Learned estimates of DFT results for real and hypothetical materials:

formula & symmetry & system & functional & remark & result \\
\hline
double perovskite UMgSr$_{2}$O$_{6}$ & - & $\mathrm{N_{O}}$ center & ML-r²SCAN with HSE06 band edges & further charges may be stable & acceptor ionization energy (0/-) 1.86 eV \\
Ru(0001)/KBr(110) stack & - & - & ML-r²SCAN+rVV10 with HSE06 band edges & - & n-type SBH 2.08 eV \\
Al(001)/CoSi(110) stack & - & - & ML-r²SCAN+rVV10 & this method failed a lab check & interface separation energy 2.39 J/m2 \\
Ba3In2O6 & I4/mmm & N on O's site & ML-DD-RSH-CAM & further charges may be stable & transition level ε(+/0) measured from the VBM 1.52 eV \\